Surrogate-model predictions

## I4$_1$/a strontium molybdate (001) deposited on Cm AlGa$_3$N$_4$(010) [wurtzite (11-20)]
ML-estimated r2SCAN+rVV10 results
interfacial work of separation: 1.7 J m-2

## Fm$\bar{3}$m nickel oxide (100) deposited on Fd$\bar{3}$m zinc gallate (100)
ML-estimated r2SCAN+rVV10 results
interfacial work of separation: 1.3 J m-2